The point defect V_N⁰ in SrY2Zr6N9 (R-3m, No. 166) (N-rich limit) was studied in ML-DFT (r2SCAN), where its ΔEf equals 3.7 eV.

Within ML-DFT (r2SCAN), the point defect V_Ni⁰ in GaNiP (Pnma, No. 62) (Ni-rich limit) is found to have a ΔEf of 1.1 eV.

Within ML-r2SCAN+rVV10, the hexagonal BeO (0001)A/hexagonal BN (0001) interface (remark: this method failed a lab check) is found to have a W_sep of 0.4 J m⁻².

crystalline Zr3HfN4 on top of a-SiO2 was studied in ML-DFT (r2SCAN) (remark: a learned potential made the glass; this method failed a lab check), where its metal gate effective work function equals 3.5 eV.

Within ML-r2SCAN+rVV10, the (11-20) Mg6Sc7Ti5S24 surface (P-3m1, No. 164) is found to have an electron work function of 4.4 eV.

LaIr5 on an AlAs (110) substrate was studied in ML-r2SCAN with HSE06 band edges (remark: this method failed a lab check), where its electron Schottky barrier equals 0.8 eV.

Si29.4Sr9.8O45N15.8 glass was studied in ML-r2SCAN+rVV10 (remark: a learned potential made the glass), where its Young's modulus (Y) equals 88 GPa.

A neutral C vacancy in Pd10C7 (C2/m) (C-rich) was studied in ML-DFT (r2SCAN), where its ΔEf equals -0.1 eV.